Machine-learning estimates, not calculations

We ran ML-r²SCAN+rVV10 on orthorhombic MgSiN2(010) with a tetragonal Ir3Si(101) overlayer (remark: this method failed a lab check: work of separation) and found that its interfacial work of separation is 2.71 J/m².
When Nowotny–Juza LiZnN(110) with a P-Ti3AlC(110) overlayer is calculated with ML-r²SCAN+rVV10 (remark: this method failed a lab check: work of separation), the interfacial work of separation is 3.42 J/m².
When P213 PtAl(110) on Pm-3m HfRu(110) is calculated with ML-r²SCAN+rVV10, the interfacial work of separation is 3.8 J/m².
We ran ML-r²SCAN+rVV10 on trigonal PtS2(0001) with a zircon-type YVO4(100) overlayer and found that its interfacial work of separation is 0.36 J/m².
When P63/mmc Ta2GaC(0001) on Cmce P(010) is calculated with ML-r²SCAN+rVV10 (remark: this method failed a lab check: work of separation), the interfacial work of separation is 2.95 J/m².
We ran ML-r²SCAN+rVV10 on orthorhombic Y4C5(010) with a tetragonal NbRu(101) overlayer and found that its interfacial work of separation is 3.66 J/m².
We ran ML-r²SCAN+rVV10 on orthorhombic SrSnO3(010) with a hexagonal AuSn(10-10) overlayer (remark: this method failed a lab check: work of separation) and found that its interfacial work of separation is 1.19 J/m².
When a Pd(111) coating on ZnAl2O4(001) (spinel type) is calculated with ML-r²SCAN+rVV10 (remark: this method failed a lab check: a work of adhesion's change between two substrates), the interfacial work of separation is 1.14 J/m².
We ran ML-r²SCAN+rVV10 on monoclinic In6S7(001) with a grossite CaAl4O7(100) overlayer and found that its interfacial work of separation is 0.61 J/m².
When tetragonal TiAl3(101) with a face-centered cubic Au(100) overlayer is calculated with ML-r²SCAN+rVV10, the interfacial work of separation is 3.29 J/m².
We ran ML-r²SCAN+rVV10 on I41md NbAs(001) on Pnma TiB(001) and found that its interfacial work of separation is 4.26 J/m².
When a Cr(110) coating on HfC(110) (rock salt type) is calculated with ML-r²SCAN+rVV10 (remark: this method has passed no lab check, and failed one on pairs that react), the interfacial work of separation is 4.77 J/m².
When P63/mcm Sc5Si3(10-10) on I4/mmm Gd2BiO2(103) is calculated with ML-r²SCAN+rVV10, the interfacial work of separation is 2.36 J/m².
We ran ML-r²SCAN+rVV10 on hexagonal Hf5Ge3(10-10) with a tetragonal YSi2(001) overlayer and found that its interfacial work of separation is 3.22 J/m².
We ran ML-r²SCAN+rVV10 on yellow TlI(010) with a full-Heusler Co2FeGa(111) overlayer (remark: this method failed a lab check: work of separation) and found that its interfacial work of separation is 1 J/m².
We ran ML-r²SCAN+rVV10 on I4/mmm In(101) on Pnnm Ti2Se(010) and found that its interfacial work of separation is 2.07 J/m².
When tetragonal BaTe3(100) with a hexagonal TaB2(10-11) overlayer is calculated with ML-r²SCAN+rVV10 (remark: this method failed a lab check: work of separation), the interfacial work of separation is 1.38 J/m².
We ran ML-r²SCAN+rVV10 on chalcopyrite AgGaTe2(101) with a zinc-blende BN(110) overlayer and found that its interfacial work of separation is 0.43 J/m².
When rutile-type RuO2(100) with a hexagonal Nb2GaC(10-10) overlayer is calculated with ML-r²SCAN+rVV10, the interfacial work of separation is 2.7 J/m².
When hexagonal BeO(11-20) with a B3 AlSb(110) overlayer is calculated with ML-r²SCAN+rVV10, the interfacial work of separation is 0.22 J/m².
We ran ML-r²SCAN+rVV10 on rhombohedral Al2O3(0001) with a cubic TbHg(111) overlayer (remark: this method failed a lab check: work of separation) and found that its interfacial work of separation is 2.05 J/m².
When I4/mmm Pt2Si(101) on I4/mcm CoSn2(110) is calculated with ML-r²SCAN+rVV10, the interfacial work of separation is 2.09 J/m².
When P-62m Pd2Ge(10-10) on P4132 Mo3Al2C(100) is calculated with ML-r²SCAN+rVV10, the interfacial work of separation is 3.98 J/m².
We ran ML-r²SCAN+rVV10 on orthorhombic NiSi(011) with a tetragonal Sn(110) overlayer and found that its interfacial work of separation is 1.76 J/m².
We ran ML-r²SCAN+rVV10 on tetragonal Si3Ge(110) [diamond structure (100)] with an orthorhombic CaZrO3(100) overlayer and found that its interfacial work of separation is 1.57 J/m².
We ran ML-r²SCAN+rVV10 on tetragonal BiOBr(001) with a hexagonal close-packed Os(10-10) overlayer (remark: this method failed a lab check: work of separation) and found that its interfacial work of separation is 0.56 J/m².
We ran ML-r²SCAN+rVV10 on ε-Cu15Si4(100) with an orthorhombic V3B4(001) overlayer and found that its interfacial work of separation is 4.03 J/m².
When tetragonal PdS(001) with a tetragonal ZnF2(100) overlayer is calculated with ML-r²SCAN+rVV10, the interfacial work of separation is 0.46 J/m².
When P-3m1 Tm2O2S(0001) on P63mc ZnS(0001)A is calculated with ML-r²SCAN+rVV10, the interfacial work of separation is 1.01 J/m².
We ran ML-r²SCAN+rVV10 on B1 CdO(100) with a cubic BaO(100) overlayer and found that its interfacial work of separation is 0.71 J/m².
We ran ML-r²SCAN+rVV10 on R-3m Sb(01-15) on P42/mnm V8N(100) and found that its interfacial work of separation is 2.83 J/m².
When Fd-3m LaRu2(110) on Fm-3m BaO(100) is calculated with ML-r²SCAN+rVV10 (remark: this method failed a lab check: work of separation), the interfacial work of separation is 1.41 J/m².